Surrogate-model predictions

| compound | symmetry | system | theory | result |
|---|---|---|---|---|
| β-Ga2O3 | - | Fe_Ga-Mo_Ga pair | ML-HSE06 | binding energy in the neutral charge state 0.1 eV |
| monoclinic HfO2 | - | Li occupying one Hf site as a nearest neighbour of a single H interstitial | ML-HSE06 | binding energy (positive if they attract) (Li_Hf(0) + H_i(+1) → Li_Hf–H_i(+1)) 0.75 eV |
| alpha-Al2O3 | R-3c | complex of Si on the Al site and a Cl atom at an interstitial site | estimated HSE06 | binding energy of the neutral pair 3.89 eV |
| 3C-SiC | F-43m | extra, interstitial H atom beside S at a C site | estimated HSE06 | binding energy of the complex formed via S_C(+2) + H_i(+1) → S_C–H_i(+3) -0.88 eV |
| silicon | - | Co_i defect directly beside substitutional Te on the Si site | surrogate HSE06 | binding energy (positive if they attract) (Te_Si(0) + Co_i(+1) → Te_Si–Co_i(+1)) 0.45 eV |